Surrogate-model predictions

{"formula": "HfZrO4", "sg": "Pc", "case": "S on O's site next to Y on Zr's site, an ordered alloy", "xc": "ML-estimated HSE06 hybrid DFT", "pairing energy for S_O^0 + Y_Zr^1- -> (S_O-Y_Zr)^1- (energy released on pairing) [eV]": 0.07}
{"formula": "corundum Al2O3", "sg": "No. 167", "case": "diffusion of interstitial Au, q = +3", "xc": "ML-predicted r2SCAN meta-GGA", "migration barrier [eV]": 2.66}